Crystal & Theory & Electron injection barrier [eV] \\
\hline
Cr(110) deposited on rutile-structured MgF2(101) & ML-r2SCAN+rVV10 with HSE06 band edges & 2.9 \\
Ca(111) on LaOCl(001) (matlockite structure) & ML-r2SCAN+rVV10 with HSE06 band edges & 0.6 \\
Cr(110) deposited on thortveitite-structured Y2Si2O7(111) & ML-r2SCAN+rVV10 with HSE06 band edges & 1.9 \\
Na(110) deposited on scheelite-structured PbWO4(101) & ML-r2SCAN+rVV10 with HSE06 band edges & 0.7 \\
Ta(110) on Mg-ended KMgF3(001) (cubic perovskite structure) & ML-r2SCAN+rVV10 with HSE06 band edges & 3.5 \\
Cu3Au(111) deposited on monoclinic tungsten trioxide-structured WO3(−101) & ML-r2SCAN+rVV10 with HSE06 band edges & 0.0 \\
Cu(111) on CaZrO3(001) (orthorhombic perovskite structure) & ML-r2SCAN+rVV10 with HSE06 band edges & 1.9 \\
Ir(001) deposited on rhombohedral perovskite-structured LaAlO3(10−10) & ML-r2SCAN+rVV10 with HSE06 band edges & 2.6 \\
CuZn(110) deposited on sinoite-structured Si2N2O(110) & ML-r2SCAN+rVV10 with HSE06 band edges & 4.2 \\
CuZn(110) deposited on thortveitite-structured Sc2Si2O7(111) & ML-r2SCAN+rVV10 with HSE06 band edges & 2.2 \\
Ti(0001) on ZrO2(111) (baddeleyite structure) & ML-r2SCAN+rVV10 with HSE06 band edges & 0.9 \\
Nb(110) deposited on lithium niobate-structured LiTaO3(11−20) & ML-r2SCAN+rVV10 with HSE06 band edges & 1.0 \\